# A fitted model's guesses (not simulated directly)

Task: estimate the ML-r²SCAN+rVV10 result for glassy La<sub>0.64</sub>Zr<sub>0.31</sub>Ge<sub>0.05</sub>O<sub>1.68</sub> (remark: a learned potential made the glass).
Answer: average nearest-neighbor bond length 2.355 Å

Task: estimate the ML-DFT-r2SCAN result for CrOs<sub>2</sub>Rh<sub>2</sub> (space group #166).
Answer: magnetic energy difference ΔE = E<sub>other</sub> − E<sub>FM</sub> (lowest-energy other order) -84 meV per magnetic atom

Q: What does ML-r²SCAN+rVV10 give for CdPdCl5 (space group C2/c)?
A: The small-sphere absorption in water over the 700–1350 nm range is 8.7 μm²/μm³.

Q: What does ML-HSE06 + SOC give for the InAs<sub>0.9375</sub>Sb<sub>0.0625</sub>/Hg<sub>0.1875</sub>Cd<sub>0.8125</sub>Te heterojunction, (001) orientation, at the in-plane lattice constant of MgSe<sub>0.375</sub>Te<sub>0.625</sub>?
A: The predicted bandgap of Hg<sub>0.1875</sub>Cd<sub>0.8125</sub>Te is 0.85 eV.